Estimates, from a fitted model

Table. ML-estimated Debye temperature [K].
B3Mg2Sb3O14: 568
MnN2Sn: 476
OsS1.99O0.01: 448
LaO: 357
Mn2GeP2: 439
Fe0.9Ir0.1Si2: 690
TaNbV (space group Im-3m): 271
Ta3La: 164